Output of a DFT surrogate for materials that may not exist (not simulated directly):

Compound, Symmetry, Case, Theory, Remark, Result
NaAlH4 (sodium aluminum hydride), No. 30, (010) facet, ML-r2SCAN meta-GGA, -, valence band maximum below the vacuum level 5.98 eV
CaFe6B4, No. 187, -, ML-r2SCAN meta-GGA, -, ΔHf -0.12 eV/atom
Zn2GeS5, No. 14, -, ML-HSE06 hybrid DFT, -, predicted band gap 3.01 eV
ScGaTe2, No. 166, -, ML-HSE06+D3, -, predicted band gap 0.05 eV
W2B–CdTe (110) interface, -, -, ML-r2SCAN meta-GGA, -, γ_int 2.17 J/m²
BaTe2, Fd-3m, (311) surface, ML-RPBE, -, *OH adsorption energy ΔE from RPBE 0.08 eV
CdBi2O4, No. 15, -, ML-r2SCAN meta-GGA, -, effective hole mass 3.2 m_0
MgZnSi2P4, No. 82, Ga_Si, "an ML model of the study of a defect (r²SCAN, against HSE06's band edges, with one trapped carrier's self-interaction removed)", further charges may be stable, ΔEf of the defect at midgap under optimal growth conditions for its formation 0.55 eV
Sr9Ag2Mg4O14, No. 12, -, ML-DD-r²SCANH with spin-orbit coupling, -, predicted band gap 4.63 eV
Na3LiTc2O6, C2/m, (20-1) surface, ML-r2SCAN meta-GGA, -, oxygen adsorption energy calculated with the r²SCAN functional 0.84 eV
RbCaAs, No. 194, v_Ca, ML-HSE06 hybrid DFT, further charges may be stable, (0/-1) CTL above the VBM 0.35 eV
"Ge–As–Sb–Se glass (14 at.% Ge, 3 at.% As, 14 at.% Sb and 69 at.% Se)", -, -, an ML model of a learned potential, -, mass density 4.45 g/cm³